PrLu₇S₄O₈ in Pc, #7 / ML-r2SCAN / average electron effective mass: 0.96 m₀
CsAg in P4̄3n, #218 / ML-r2SCAN / average electron effective mass: 0.51 m₀
YBiAs₆O₁₂ in C2/c, #15 / ML-r2SCAN / average electron effective mass: 1.72 m₀
SrLa₂O₄ in R3̄c, #167 / ML-r2SCAN / average electron effective mass: 0.93 m₀
Cs₈Si₃₁H₂₇O₂F₅ in P1̄, #2 / ML-r²SCAN+rVV10 / average electron effective mass: 1.10 m₀
Tl₂SrSb₂O₇ in I4/mmm, #139 / ML-r2SCAN / average electron effective mass: 0.37 m₀
Sr₃GeSe₅ in P4/ncc, #130 / ML-r2SCAN / average electron effective mass: 0.57 m₀
YAlS3 in P21/c / ML-r2SCAN / average electron effective mass: 1.49 m₀
BaSiAs2 in I-42d / ML-r²SCAN+rVV10 / average electron effective mass: 0.42 m₀
Sr2Ca6Mn7TiO24 in P1 / ML-r²SCAN+U / average electron effective mass: 0.51 m₀
BaBi₂F₈ in C2/m, #12 / ML-r2SCAN / average electron effective mass: 1.28 m₀
B₁₆H₁₉NO₃S in P1, #1 / ML-r²SCAN+rVV10 / average electron effective mass: 6.2 m₀
Na8TiAs4 in Fd-3m / ML-r²SCAN, without spin-orbit coupling, over all directions / average electron effective mass: 4.1 m₀
Mg2PaVO6 in R3 / ML-r²SCAN+U / average electron effective mass: 14.9 m₀
Cs₃P in P6₃/mmc, #194 / ML-r²SCAN+rVV10 / average electron effective mass: 0.272 m₀
Zn₂InSbTe₂ in C2, #5 / ML-r²SCAN+rVV10 / average electron effective mass: 0.085 m₀
Ba₃CdMoRh₂O₁₀ in Cmc2₁, #36 / ML-HSE06 / average electron effective mass: 3.1 m₀
Cd₆H₈N₄O₄ in C2/m, #12 / ML-r²SCAN+rVV10 / average electron effective mass: 0.30 m₀
LiSrRhH₆ in F4̄3m, #216 / ML-r2SCAN / average electron effective mass: 0.59 m₀
Sr₂Ca₃Mg₃Ni₂O₁₀ in Fd3̄m, #227 / ML-r2SCAN / average electron effective mass: 3.2 m₀
K₂Pd₃Pb₈S₁₈ in P1̄, #2 / ML-r²SCAN+rVV10 / average electron effective mass: 1.20 m₀
LiScS2 in P3m1 / ML-r2SCAN / average electron effective mass: 0.85 m₀
K₄Na₃PaSe₄S₈ in F4̄3m, #216 / ML-r²SCAN+rVV10 / average electron effective mass: 5.2 m₀
Ga2(CO3)3 in P-1 / ML-r²SCAN+U / average electron effective mass: 0.77 m₀